Estimates, from a fitted model

For each compound: ML-estimated band gap [eV]; ML-estimated Debye temperature Θ_D [kelvins]; ML-estimated thermal conductivity [W/(m K)]; ML-estimated heat of formation [eV/atom]
lithium bismuth selenide LiBiSe₂ is 0.21, 204, 0.81, -0.73
Mg2GeS is 1.37, 377, 4.62, -0.88
silver indium bismuth selenide Ag₀.₉₈In₀.₀₂BiSe₂ is 0.46, 170, 0.54, -0.27
HgSe₂N₂O₆ is 3.58, 184, 1.15, -0.41
CdSe₀.₃₂S₀.₆₈ is 2.14, 204, 5.9, -0.77
copper sodium ruthenium oxide Cu₃NaRu₂O₆ is 0.60, 355, 3.61, -1.01
rubidium titanium bismuth oxide RbTi₂BiO₆ is 3.26, 378, 1.59, -2.63
CuGaSnSe4 is 1.27, 227, 2.11, -0.53
scandium lutetium ruthenium oxide Sc₀.₀₆Lu₀.₉₄RuO₄ is 0.51, 432, 3.40, -2.29
ytterbium zinc telluride Yb₂ZnTe₄ is 0.93, 158, 1.07, -1.20
rhombohedral GaCdSbO (space group R3m, rhombohedral) is 0.73, 216, 3.08, -0.82
Ba₄H₄PdO₈ is 2.10, 275, 1.34, -2.03
orthorhombic MgSc₀.₀₁Cr₀.₉₉B₂O₇ (space group Pbcm, orthorhombic) is 2.74, 479, 4.68, -2.37
Gd3MoO6I3 is 2.24, 225, 1.52, -2.68
palladium oxide PdO₄ is 1.47, 308, 9.5, -0.15
iron lanthanum rhodium oxide Fe₃LaRhO₆ is 1.18, 390, 2.53, -1.91
RbZnDyS3 (space group Cmcm) is 3.28, 237, 1.48, -1.76
hexagonal gallium indium nitride Ga₀.₄₅In₀.₅₅N (space group P6₃mc, hexagonal) is 1.73, 470, 39.7, -0.35
Cu₂PbGeS₄ is 1.80, 258, 0.87, -0.44
Y2HfSe5 is 0.91, 255, 1.26, -1.88
AlAs₀.₅Sb₀.₅ is 1.69, 335, 23.2, -0.41
SiSe₁.₂S₀.₈ is 2.43, 173, 4.64, -0.71
EuSeO₄ is 3.06, 318, 3.36, -2.12
Br₄NaTl is 2.56, 115, 0.452, -0.98
samarium lanthanum niobium oxide Sm₀.₃La₀.₇NbO₄ is 4.42, 381, 2.20, -3.41
Hg0.94Pd0.06Ga2Te4 is 1.18, 176, 1.15, -0.37
ZnLi(ReO4)3 (space group P63/m) is 3.90, 250, 1.88, -1.75
lanthanum thulium selenide La₃TmSe₆ is 1.35, 231, 0.97, -2.20
KEuSi₀.₅Ge₀.₅Se₄ is 1.43, 169, 0.87, -1.27
Cs2PdBr4 is 1.95, 110, 0.79, -1.44
potassium mercury indium telluride KHg₄In₅Te₁₂ is 1.01, 133, 0.54, -0.38
C₄P₄Te is 2.16, 177, 5.3, 0.66